Approximate values from a learned model for materials that may not exist (not calculations):

1. Ba2 O4 Sn1 [I4/mmm, tetragonal], Sn_Ba–Ba_Sn double antisite, charge: 0: ML-r2SCAN energy to exchange two nearby atoms 5.57 eV
2. Ag4 Ta3 Zn2 [I4/mmm, tetragonal], Zn_Ag–Ag_Zn double antisite, charge: 0: ML-r2SCAN energy to exchange two nearby atoms 0.00 eV
3. Ba1 In2 O4 [P2<sub>1</sub>/m, monoclinic], In_Ba–Ba_In double antisite, charge: 0: ML-r2SCAN+U energy to exchange two nearby atoms 3.16 eV
4. N2 O1 Zr2 [I4/mmm, tetragonal], N_O–O_N double antisite, charge: 0: ML-r2SCAN energy to exchange two nearby atoms 1.13 eV